# Neural-network predictions for possibly hypothetical materials (not simulated directly)

compound & method & remark & unrelaxed work of separation [J/m²] \\
\hline
largely disordered W3Ba on amorphous Al2O3 & ML-r²SCAN & a learned potential made the glass & 2.76 \\